Approximate values from a learned model for real and hypothetical materials:

Calculations on Si_Al in AgCdAlTe3 [No. 9] with ML-r2SCAN+rVV10 with HSE06 band edges (remark: further charges may be stable) yield a (0/−) acceptor level above the valence band of 1.27 eV.
With ML-r2SCAN+rVV10 with HSE06 band edges, we obtain for V_Hf in Li3Y3HfS8 [No. 166] (remark: further charges may be stable) a (0/−) acceptor level above the valence band of 1.20 eV.
With ML-HSE, we obtain for V_Se in Ba2OSe [No. 36] (remark: further charges may be stable) a (0/−) acceptor level above the valence band of 3.26 eV.
With ML-HSE, we obtain for P on S's site in ZrS3 [P21/m] (remark: further charges may be stable) a (0/−) acceptor level above the valence band of 1.29 eV.
With ML-HSE, we obtain for Ni_Ge in RuGe [No. 198] (remark: further charges may be stable) a (0/−) acceptor level above the valence band of 0.10 eV.
Calculations on K_Ba in Ba3(BO3)As [No. 194] with ML-r2SCAN with HSE06 band edges (remark: further charges may be stable) yield a (0/−) acceptor level above the valence band of 0.16 eV.
Calculations on Au_As in ZnGa2GeAs4 [No. 121] with ML-r2SCAN+rVV10 with HSE06 band edges (remark: further charges may be stable) yield a (0/−) acceptor level above the valence band of 0.56 eV.
Calculations on Ni_Mg in MgCd2Te3 [No. 9] with ML-r2SCAN+rVV10 with HSE06 band edges (remark: further charges may be stable) yield a (0/−) acceptor level above the valence band of 1.44 eV.
With ML-DD-RSH-CAM, we obtain for N_Te in cadmium(II) telluride [No. 160] (remark: further charges may be stable) a (0/−) acceptor level above the valence band of 0.13 eV.
With ML-r2SCAN with HSE06 band edges, we obtain for Al_Mg in magnesium silicon diphosphide [No. 122] (remark: further charges may be stable) a (0/−) acceptor level above the valence band of 2.23 eV.
Calculations on Cu on Ca's site in Ca2HfO4 [Pbam] with ML-r2SCAN with HSE06 band edges (remark: further charges may be stable) yield a (0/−) acceptor level above the valence band of 2.97 eV.
With ML-r2SCAN with HSE06 band edges, we obtain for N_Sr in SrZn13S14 [No. 143] (remark: further charges may be stable) a (0/−) acceptor level above the valence band of 1.43 eV.
Calculations on Ni on Zn's site in CdZnSe2 [P-4m2] with ML-HSE (remark: further charges may be stable) yield a (0/−) acceptor level above the valence band of 1.73 eV.
Calculations on O_i in Al11O15As [No. 1] with ML-r2SCAN with HSE06 band edges (remark: further charges may be stable) yield a (0/−) acceptor level above the valence band of 2.03 eV.
With ML-HSE, we obtain for interstitial H in CaC2O4 [Pmna] (remark: further charges may be stable) a (0/−) acceptor level above the valence band of 4.10 eV.
Calculations on F_O in strontium tungsten oxide [No. 88] with ML-r2SCAN with HSE06 band edges (remark: further charges may be stable) yield a (0/−) acceptor level above the valence band of 5.44 eV.
Calculations on interstitial F in Sr2CaF6 [P31m] with ML-HSE (remark: further charges may be stable) yield a (0/−) acceptor level above the valence band of 1.85 eV.
With ML-r2SCAN with HSE06 band edges, we obtain for interstitial N in GaAlN2 [Pmc21] (remark: further charges may be stable) a (0/−) acceptor level above the valence band of 2.80 eV.
With ML-DD-RSH-CAM, we obtain for Li_Ca in Ca2TaN3 [No. 15] (remark: further charges may be stable) a (0/−) acceptor level above the valence band of 0.49 eV.
With ML-DD-RSH-CAM, we obtain for V_O in C13H16N4O2 [No. 2] (remark: further charges may be stable) a (0/−) acceptor level above the valence band of 4.32 eV.
Calculations on Eu_Y in yttrium aluminum borate [No. 155] with ML-r2SCAN with HSE06 band edges (remark: further charges may be stable) yield a (0/−) acceptor level above the valence band of 3.94 eV.
With ML-r2SCAN+rVV10 with HSE06 band edges, we obtain for Li_Mg in ordered MgTe0.5S0.5 [No. 8] (remark: further charges may be stable) a (0/−) acceptor level above the valence band of 0.81 eV.
Calculations on N_O in laurionite-type lead iodide hydroxide with ML-r2SCAN with HSE06 band edges (remark: further charges may be stable) yield a (0/−) acceptor level above the valence band of 0.94 eV.
With ML-r2SCAN with HSE06 band edges, we obtain for S_O in silicon oxide phosphate [No. 148] (remark: further charges may be stable) a (0/−) acceptor level above the valence band of 6.63 eV.
With ML-r2SCAN with HSE06 band edges, we obtain for Al_Ge in ordered Ge0.3125Si0.6875 [No. 8] (remark: further charges may be stable) a (0/−) acceptor level above the valence band of 0.02 eV.
Calculations on Pt on Sn's site in Mg2SnGeN4 [Pmn21] with ML-HSE (remark: further charges may be stable) yield a (0/−) acceptor level above the valence band of 2.04 eV.
Calculations on S on N's site in Li3BN2 [P21/c] with ML-r2SCAN with HSE06 band edges (remark: further charges may be stable) yield a (0/−) acceptor level above the valence band of 3.41 eV.
Calculations on S_i in Li3VS4 [No. 215] with ML-r2SCAN with HSE06 band edges (remark: further charges may be stable) yield a (0/−) acceptor level above the valence band of 2.77 eV.
Calculations on Al_C in carbon [No. 227] with ML-r2SCAN with HSE06 band edges (remark: further charges may be stable) yield a (0/−) acceptor level above the valence band of 1.11 eV.
With ML-HSE, we obtain for I_Te in AgZn2InTe4 [No. 121] (remark: further charges may be stable) a (0/−) acceptor level above the valence band of 1.55 eV.
Calculations on Li_Ca in Ca2GaSiP [No. 11] with ML-r2SCAN+rVV10 with HSE06 band edges (remark: further charges may be stable) yield a (0/−) acceptor level above the valence band of 0.00 eV.
Calculations on W on V's site in Ag2VO2(AsO4) [P-1] with ML-r2SCAN with HSE06 band edges (remark: further charges may be stable) yield a (0/−) acceptor level above the valence band of 2.74 eV.